# Predictions of a model fitted to DFT

crystal  symmetry  case  functional  remark  result
(1 0 0)-oriented cubic Fe5Al3 surface  Im-3m  -  ML-r2SCAN  -  surface energy σ 2.04 J m-2
(01-15)-oriented rhombohedral Ba2AgAu6Ga surface  R-3m  -  ML-r2SCAN  -  electron work function 3.55 eV
(0 1 0)-oriented orthorhombic Y3GeAu4 surface  Amm2  -  ML-RPBE  -  E_ads(N) from RPBE -0.26 eV
PbTi0.25Hf0.75O3/SrSnO3 heterostructure grown on BaZrO3(001)  -  -  an ML model of a dielectric-dependent hybrid+SOC  this method failed a lab check  band offset CBM(second layer) − CBM(first layer) -0.74 eV
orthorhombic ScNiMg2  Cmcm  single Mg ↔ Ni site swap, charge: 0  ML-r2SCAN  -  formation energy of a pair of neighbouring anti-site defects 1.28 eV
rhombohedral La4Zr2SnO12  R-3  -  ML-r2SCAN  -  predicted VBM–CBM gap 4.73 eV
TeO2 (101) (paratellurite type)/Fe (110) interface  -  -  ML-r2SCAN+rVV10 with HSE06 band edges  -  Schottky barrier height for electrons 1.82 eV
orthorhombic ordered Ba0.5Ca0.5O  Pnma  Gd_Ca center  ML-HSE06  further charges may be stable; 4f levels left out  charge-state transition level (+1/0) referenced to the VBM 4.26 eV
C4H4ClN3  P21/c  -  ML-HSE06  -  predicted VBM–CBM gap 4.22 eV
amorphous Bi23Ga46Se31  -  -  ML-r2SCAN+rVV10  a learned potential made the glass  elastic modulus 44.7 GPa
tetragonal LiY6Cu3Ag2O12  P-4m2  -  ML-r2SCAN  -  modulus of rigidity 35.1 GPa
film of R-3c Al2O3 (0001) on I4/mmm Sr2ZnN2 (110)  -  -  ML-r2SCAN+rVV10  this method failed a lab check  work of separation 1.82 J m-2
NaY2SbO6  P21/c  -  ML-r2SCAN and HSE06  -  ε_s 14.8
trigonal Bi2Sr2Te5  P-3m1  -  ML-r2SCAN+rVV10  -  modulus of rigidity 18.7 GPa
interface between LaSi and 4H-SiC (0001)  -  -  ML-r2SCAN  -  specific interface energy γ_i 1.82 J m-2
tetragonal Dy2NiSn2  P4/mbm  Dy vacancy hopping, path: the easiest  ML-r2SCAN on a learned potential's paths  -  migration barrier E_m 1.87 eV